ML-r²SCAN+U gives rhombohedral VBaAsO6 (R-3) an electron eff. mass (ab plane) of 0.97 m0.
ML-r2SCAN meta-GGA predicts that rhombohedral RhBi2NaO6 (R3) has an electron eff. mass (ab plane) of 1.74 m0.
ML-r²SCAN+rVV10 gives tetragonal SnSr2SiAs4 (I-4) an electron eff. mass (ab plane) of 0.61 m0.
ML-r²SCAN+rVV10 predicts that rhombohedral K8H3Cl4F (R-3m) has an electron eff. mass (ab plane) of 0.68 m0.
ML-r2SCAN meta-GGA predicts that tetragonal PdK3H7 (P42/mnm) has an electron eff. mass (ab plane) of 0.88 m0.
ML-r2SCAN meta-GGA predicts that tetragonal AuRbH3 (I4/mmm) has an electron eff. mass (ab plane) of 0.31 m0.
ML-r²SCAN+U gives trigonal V2MnBaNa2O8 (P-3) an electron eff. mass (ab plane) of 5.2 m0.
ML-r2SCAN meta-GGA gives rhombohedral Li4NBr (R-3m) an electron eff. mass (ab plane) of 0.41 m0.
ML-r²SCAN+U gives tetragonal SeZrMn2O8 (I-4m2) an electron eff. mass (ab plane) of 1.17 m0.
ML-r2SCAN meta-GGA predicts that tetragonal Lu2MgO4 (P4122) has an electron eff. mass (ab plane) of 0.44 m0.
ML-r²SCAN+rVV10 gives trigonal C6H16ClAs (P31c) an electron eff. mass (ab plane) of 1.18 m0.
ML-r2SCAN meta-GGA predicts that rhombohedral lutetium carbodiimide (Lu2(CN2)3) (R32) has an electron eff. mass (ab plane) of 3.2 m0.
ML-r²SCAN+rVV10 predicts that hexagonal SrCaAs2 (P-62m) has an electron eff. mass (ab plane) of 1.18 m0.
ML-r2SCAN meta-GGA gives tetragonal PtLa2O4 (P4/ncc) an electron eff. mass (ab plane) of 0.95 m0.
ML-r²SCAN+U gives hexagonal Sb2Se3O8 (P63mc) an electron eff. mass (ab plane) of 1.44 m0.
ML-r²SCAN+rVV10 predicts that CsLiMgS2 (I-4m2) has an electron eff. mass (ab plane) of 0.42 m0.